A fitted model's guesses for real and hypothetical materials (not calculations):

We ran ML-r²SCAN+rVV10 with HSE06 band edges on Cu(001) on ZrO2(−111) (baddeleyite structure) and found that its electron barrier is 1.43 eV. We ran ML-r²SCAN+rVV10 with HSE06 band edges on a film of Os(0001) on MgF2(100) and found that its electron barrier is 3.25 eV. We ran ML-r²SCAN+rVV10 with HSE06 band edges on a film of Sb(0001) on Ti-terminated CaTiO3(010) and found that its electron barrier is 1.04 eV. We ran ML-r²SCAN+rVV10 with HSE06 band edges on TiN(001) on HfO2(100) (polar orthorhombic hafnia structure) and found that its electron barrier is 1.58 eV. We ran ML-r²SCAN+rVV10 with HSE06 band edges on Zn(0001) on Cu2O(111) (cuprite structure) and found that its electron barrier is 0.98 eV. We ran ML-r²SCAN+rVV10 with HSE06 band edges on RuAl(110) on NaF(001) (rock salt structure) and found that its electron barrier is 3.68 eV. We ran ML-r²SCAN+rVV10 with HSE06 band edges on a film of AgMg(110) on YF3(001) and found that its electron barrier is 3.01 eV. When a film of Cu(001) on LaScO3(010) is calculated with ML-r²SCAN+rVV10 with HSE06 band edges, the electron barrier is 3.08 eV. When a film of Nb(110) on GaPO4(01−12) is calculated with ML-r²SCAN+rVV10 with HSE06 band edges, the electron barrier is 2.28 eV. When a film of Cu(001) on YPO4(100) is calculated with ML-r²SCAN+rVV10 with HSE06 band edges, the electron barrier is 3.47 eV. When Zn(0001) on MgCO3(10−14) (calcite structure) is calculated with ML-r²SCAN+rVV10 with HSE06 band edges, the electron barrier is 2.54 eV. When Ru(0001) on CaMoO4(112) (scheelite structure) is calculated with ML-r²SCAN+rVV10 with HSE06 band edges, the electron barrier is 0.81 eV. When a film of CuAu(101) on Y2Si2O7(110) is calculated with ML-r²SCAN+rVV10 with HSE06 band edges, the electron barrier is 2.89 eV. We ran ML-r²SCAN+rVV10 with HSE06 band edges on Al3Sc(111) on TiO2-ended SrTiO3(001) (cubic perovskite structure) and found that its electron barrier is 0.06 eV. We ran ML-r²SCAN+rVV10 with HSE06 band edges on a film of CuAu(101) on 4H-type SiC(11−20) and found that its electron barrier is 1.68 eV. We ran ML-r²SCAN+rVV10 with HSE06 band edges on a film of CuPd(110) on KTaO3(110) and found that its electron barrier is -0.05 eV. When a film of TiN(001) on Y2SiO5(001) is calculated with ML-r²SCAN+rVV10 with HSE06 band edges, the electron barrier is 2.25 eV. We ran ML-r²SCAN+rVV10 with HSE06 band edges on a film of W(110) on TeO2(101) and found that its electron barrier is 1.86 eV. We ran ML-r²SCAN+rVV10 with HSE06 band edges on a film of Ce(001) on 4H-type SiC(11−20) and found that its electron barrier is 1.51 eV. When a film of Cu(111) on MgAl2O4(001) is calculated with ML-r²SCAN+rVV10 with HSE06 band edges, the electron barrier is 3.35 eV. When a film of Mo(110) on HfSiO4(101) is calculated with ML-r²SCAN+rVV10 with HSE06 band edges, the electron barrier is 2.97 eV. When a film of Fe(110) on ZnWO4(010) is calculated with ML-r²SCAN+rVV10 with HSE06 band edges, the electron barrier is 0.44 eV. When a film of Ni(111) on Al2SiO5(001) is calculated with ML-r²SCAN+rVV10 with HSE06 band edges, the electron barrier is 3.72 eV. When a film of Pt(111) on BaF2(111) is calculated with ML-r²SCAN+rVV10 with HSE06 band edges, the electron barrier is 4.64 eV.